Within ML-r2SCAN+rVV10, the Al-ended Ti₂AlN(0001)–Ni(001) interface (remark: this method failed a lab check) is found to have a reversible work per unit area to separate the interface into two free surfaces of 4.66 J/m^2.
V₂H on a SiGe(001) substrate was studied in ML-r2SCAN, where its interfacial energy γ equals 0.77 J/m^2.
Within ML-r2SCAN, quasi-harmonic to first order, MnPd intermetallic [P4/nmm] is found to have a r2SCAN-calculated average linear thermal expansivity at T = 300 K of 12.8 10⁻⁶/K.
Within ML-r2SCAN+rVV10 with HSE06 band edges, B₄C(010) covered by Ti₂AlN(0001) (remark: this method failed a lab check) is found to have an electron Schottky barrier of 2.29 eV.
a CuZnAsO₄(111) slab [Cmcm] (from the bulk band edges) was studied in ML-r2SCAN, where its ionisation energy equals 5.21 eV.
Within ML-r2SCAN, Sr10Si4Ge5Ru5 [P4mm] is found to have a predicted band-gap energy of 0.00 eV.
Within ML-r2SCAN, a CdBPO₅(101̄0) slab [P3₁21] (from the bulk band edges) is found to have an ionisation energy of 8.56 eV.
Within ML-r2SCAN with HSE06 band edges, MoB on an AlGaN₂(0001) substrate (remark: this method failed a lab check) is found to have an electron Schottky barrier of 2.24 eV.
YSi on a Ge(110) substrate was studied in ML-r2SCAN with HSE06 band edges (remark: this method failed a lab check), where its electron Schottky barrier equals 0.56 eV.
Within ML-HSE06, BeMnFeCO₆ [C2] is found to have a predicted band-gap energy of 2.59 eV.
Within ML-r2SCAN+rVV10, the barium beryllium gallium germanide BaBe₄GaGe [Cmmm] is found to have a modulus of rigidity (G) of 45.9 GPa.
Within an ML model of a dielectric-dependent hybrid + spin-orbit coupling, a La₀.₅Bi₀.₅ScO₃/Ba₀.₅Sr₀.₅TiO₃ heterostructure on La₀.₅Bi₀.₅ScO₃(001) (remark: this method failed a lab check) is found to have a conduction band step from La₀.₅Bi₀.₅ScO₃ to Ba₀.₅Sr₀.₅TiO₃ of -1.17 eV.
a-B₀.₄₅Ba₀.₃₈Si₀.₁₇O₁.₃₉₅ was studied in ML-r2SCAN+rVV10 (remark: a learned potential made the glass), where its dens. equals 3.92 g cm⁻³.
Within ML-HSE06, a (001)-oriented surface of manganese palladium fluoride MnPdF₆ [Fddd] (from the bulk band edges) is found to have an ionisation energy of 9.18 eV.
AlFeSi₄O₁₀F₂ [P2₁] was studied in ML-r2SCAN+rVV10, where its modulus of rigidity (G) equals 38.1 GPa.
the Y₂O₃(110)–Ag(111) interface was studied in ML-r2SCAN+rVV10 with HSE06 band edges, where its electron Schottky barrier equals 2.78 eV.
Within ML-r2SCAN, a neutral Ti vacancy in ScTi2Al5 [I4/mmm] (Ti-rich) is found to have a formation energy E_f of 2.07 eV.
RuS₂(100) covered by TaN(101̄1) [P6̄2m] was studied in ML-r2SCAN+rVV10 with HSE06 band edges (remark: this method failed a lab check), where its electron Schottky barrier equals 0.12 eV.
A (001)-oriented surface of lead vanadium oxide Pb₃V₂O₉ [P2₁/m] (from the bulk band edges) was studied in ML-HSE06, where its ionisation energy equals 7.14 eV.
Within ML-r2SCAN, MgMn₃Al₉Pd₄Pt₄ [R3m] is found to have a ρ(300 K) of 19.0 μΩ·cm.
Sc₄NiIr₂ intermetallic [R3̄m] was studied in ML-r2SCAN, where its plasma energy equals 3.92 eV.
Fr2UBr5F [Cc] was studied in ML-HSE06, where its predicted band-gap energy equals 3.28 eV.
amorphous Ag59Zn35In6 oxide was studied in ML-r2SCAN (remark: a learned potential made the glass), where its static dielectric constant equals 15.9.
V₇SiP₂O₂₀ [P3] (at T = 300 K) was studied in ML-r2SCAN+U, where its isotopically pure lattice thermal conductivity equals 4.5 W/mK.